A fitted model's guesses for materials that may not exist (not first-principles results).

Q: What does ML-r2SCAN+rVV10 with HSE06 band edges give for NbAs$_2$ (20$\bar{1}$) deposited on K$_2$Se$_3$ (110) (remark: this method failed a lab check)?
A: The electron injection barrier is 0.8 eV.

Q: What does ML-r2SCAN+U give for Ni$_2$Gd$_2$O$_5$ (No. 63)?
A: The hole eff. mass is 1.7 mₑ.